Properties predicted by machine learning

When tetragonal strontium magnesium hafnium sulfide SrMg2Hf2S7 in I4/mmm is calculated with ML-r2SCAN, the θD is 351 K.

We ran ML-r2SCAN on Ca2TaO4Cl in Pbcm and found that its θD is 374 K.

We ran ML-r2SCAN on trigonal VFe6Ag5 intermetallic in P3121 and found that its θD is 291 K.

When tetragonal Pd5Ba2 intermetallic in I4/mmm is calculated with ML-r2SCAN, the θD is 209 K.

When tetragonal Au1 Sb1 in P4/mmm is calculated with ML-r2SCAN, the θD is 147 K.

We ran ML-r2SCAN on tetragonal calcium phosphide Ca3P in I-4 and found that its θD is 322 K.

We ran ML-r2SCAN on orthorhombic calcium yttrium gold selenide CaYAuSe3 in Pmmm and found that its θD is 206 K.

When Y6PdSn5 in Cmmm is calculated with ML-r2SCAN, the θD is 220 K.

When triclinic Au1 K1 O8 Se2 in P-1 is calculated with ML-r2SCAN, the θD is 235 K.

We ran ML-r2SCAN on trigonal Ga4HfIn7 intermetallic in P-3m1 and found that its θD is 171 K.

When Rh2CdSnSe4 in I-42m is calculated with ML-r2SCAN, the θD is 209 K.

We ran ML-r2SCAN on rhombohedral silver zinc fluoride Ag6ZnF8 in R-3 and found that its θD is 200 K.